Machine-learning estimates, not calculations

4H-SiC, Sc<sub>Si</sub>–Y<sub>Si</sub> center; ML-HSE06 (remark: shallow levels aren't counted); (1-/2-) level's depth below the conduction band minimum 1.92 eV
beta-Ga<sub>2</sub>O<sub>3</sub> (C2/m, No. 12), Mo<sub>Ga</sub>–P<sub>O</sub> center; ML-HSE06 (remark: shallow levels aren't counted); (1+/0) level relative to the valence band maximum 2.62 eV
ordered Hf<sub>0.5</sub>Zr<sub>0.5</sub>O<sub>2</sub> (Pc, No. 7), P<sub>i</sub> migration, ordered ferroelectric, 1+ charge state; ML-r2SCAN; migration barrier 1.03 eV
InGaZnO<sub>4</sub> (P2/m, No. 10), Hf<sub>In</sub>–Zn<sub>O</sub> center, compositionally ordered alloy; ML-HSE06; binding energy E<sub>b</sub> (Hf<sub>In</sub><sup>1+</sup> + Zn<sub>O</sub><sup>4+</sup> → (Hf<sub>In</sub>–Zn<sub>O</sub>)<sup>5+</sup>, energy cost of separating the pair) -0.98 eV
monoclinic HfO<sub>2</sub>, Li<sub>Hf</sub>–N<sub>O</sub> center; estimated HSE06 (remark: shallow levels aren't counted); (0/1-) level relative to the valence band maximum 2.6 eV
MgO (Fm-3m), Ag on Mg's site next to Li on Mg's site; surrogate HSE06; binding energy E<sub>b</sub> (neutral pair from neutral constituents, energy cost of separating the pair) 0.97 eV
GaN, Br<sub>N</sub>–C<sub>Ga</sub> center; ML-HSE06; binding energy E<sub>b</sub> (Br<sub>N</sub><sup>2+</sup> + C<sub>Ga</sub><sup>1+</sup> → (Br<sub>N</sub>–C<sub>Ga</sub>)<sup>3+</sup>, energy cost of separating the pair) 0.36 eV
alpha-Al<sub>2</sub>O<sub>3</sub> (R-3c, No. 167), N<sub>O</sub>–Sn<sub>Al</sub> center; ML-HSE06 (remark: shallow levels aren't counted); (4+/2+) level relative to the valence band maximum 0.52 eV
β-Si3N4 (P63/m), C on N's site next to Sn on Si's site; ML-predicted HSE06; binding energy E<sub>b</sub> (C<sub>N</sub><sup>1-</sup> + Sn<sub>Si</sub><sup>0</sup> → (C<sub>N</sub>–Sn<sub>Si</sub>)<sup>1-</sup>, energy cost of separating the pair) 0.16 eV
sinoite (Si<sub>2</sub>N<sub>2</sub>O), Hf<sub>Si</sub>–Te<sub>O</sub> center; estimated HSE06 (remark: shallow levels aren't counted); (0/2-) level relative to the valence band maximum 5.51 eV
monoclinic ZrO2 (P21/c), Al on Zr's site next to In on Zr's site; estimated HSE06 (remark: shallow levels aren't counted); (0/2-) level relative to the valence band maximum 1.51 eV
wurtzite AlN (P63mc), B on Al's site next to N on Al's site; ML-predicted HSE06 (remark: shallow levels aren't counted); (3-/4-) level's depth below the conduction band minimum 0.35 eV